Neural-network predictions.

With ML-r2SCAN, we obtain for Ca3 La2 Li8 Ni1 Pt2 in R3, No. 146 a plasma frequency ω_p of 2.12 eV. With ML-r2SCAN, we obtain for As3 Mn1 Rh6 Si1 in P-6m2, No. 187 a plasma frequency ω_p of 2.96 eV. Calculations on CaRhSi2 in Cmcm with ML-r2SCAN yield a plasma frequency ω_p of 4.87 eV. Calculations on Mn3NiAs4 in Pm with ML-r2SCAN yield a plasma frequency ω_p of 3.17 eV. Calculations on C4 Hf2 N1 Nb4 Ni3 Ti2 in Cmmm, No. 65 with ML-r2SCAN, from the Fermi surface yield an average plasma frequency of 2.72 eV. With ML-r2SCAN, we obtain for Sn3 Tb1 Zn1 in I4mm, No. 107 a plasma frequency ω_p of 5.40 eV. Calculations on Ag4 Pt4 Y1 in P63/mmc, No. 194 with ML-r2SCAN yield a plasma frequency ω_p of 4.61 eV. With ML-r2SCAN, we obtain for Ru2 Si4 Ta1 W6 in P63mc, No. 186 a plasma frequency ω_p of 2.57 eV. With ML-r2SCAN, we obtain for Ge4 Ti3 Zr2 in P21/c, No. 14 a plasma frequency ω_p of 2.63 eV. With ML-r2SCAN, we obtain for Zr2PdCu3Al2 in P3m1 a plasma frequency ω_p of 3.16 eV. Calculations on Ge4 In1 Mg2 Ni3 in P-4m2, No. 115 with ML-r2SCAN yield a plasma frequency ω_p of 5.11 eV. With ML-r2SCAN, we obtain for Ni2 Ta1 Zr1 in Amm2, No. 38 a plasma frequency ω_p of 3.47 eV. With ML-r2SCAN+rVV10, from the Fermi surface, we obtain for Ag3Au2Sb in P-62m an average plasma frequency of 6.07 eV. With ML-r2SCAN, we obtain for Ni1 Pd1 Ti1 Zn1 in I-4m2, No. 119 a plasma frequency ω_p of 2.15 eV. With ML-r2SCAN, we obtain for Al2 Cu5 Zn2 in P-1, No. 2 a plasma frequency ω_p of 7.23 eV. With ML-r2SCAN, we obtain for Al3 Cu1 Nb2 in P63/mmc, No. 194 a plasma frequency ω_p of 2.59 eV.